Surrogate-model predictions

MgCl2(0001) (P-3m1) deposited on PdF4(100) (Fdd2) by surrogate r2SCAN+rVV10 => work of separation 0.26 J m-2
C2/m TaAs2(10-1) on P-3m1 SiTe2(0001) by surrogate r2SCAN+rVV10 => work of separation 0.35 J m-2
YSi(010) (Cmcm) deposited on Th3N4(01-15) (R-3m) by surrogate r2SCAN+rVV10 (remark: this method failed a lab check: work of separation) => work of separation 1.26 J m-2
NbTe4(110) (P4/mcc) deposited on WSi2(001) (I4/mmm) by surrogate r2SCAN+rVV10 => work of separation 1.02 J m-2